ML estimates for real and hypothetical materials:

Within ML-r2SCAN+rVV10 with HSE06 band edges, Li on Cd's site in CdSnP2 (space group I-42d) (in the growth that favours it most) (remark: further charges may be stable) is found to have a formation energy for E_F in the middle of the band gap of 0.58 eV.